Approximate values: calculated results with some random noise added.

Going by approximate HSE06 hybrid DFT, the transition level below conduction band (0/-1) for the vacancy-F pair (V$_{La}$–F$_{O}$) in rhombohedral perovskite lanthanum aluminum oxide should be 4.60 eV.
Evaluating the transition level below conduction band (0/-2) for the N-Ga pair (N$_{O}$–Ga$_{Sn}$) in α-tin(II) oxide with approximate HSE06 hybrid DFT gives 0.3 eV.
We consider the vacancy-N pair (V$_{W}$–N$_{Se}$) in 2H-tungsten(IV) selenide (P6$_{3}$/mmc, no. 194) (remark: N_Se–v_W(0) is lower with its parts further apart; at or just beyond a band edge in HSE06), for which the approximate HSE06 hybrid DFT transition level below conduction band (+1/0) is 1.7 eV.
The approximate HSE06 hybrid DFT number for the transition level below conduction band (+2/0) of the H-Ge pair (H$_{i}$–Ge$_{Ga}$) in monoclinic gallia is 0.77 eV.
